These calculated values have been blurred a little, so none is exact

Q: What does approximate HSE06 give for a nearest-neighbor As_C–P_C pair in cubic diamond (C)?
A: The E_b ((As_C–P_C)•• from As_C• + P_C•, energy released on pairing) is -2.79 eV.

Task: estimate the approximate HSE06 result for a nearest-neighbor P_N–V_N pair in wurtzite GaN.
Answer: E_b ((P_N–V_N)× from P_N× + V_N×, energy released on pairing) 0.7 eV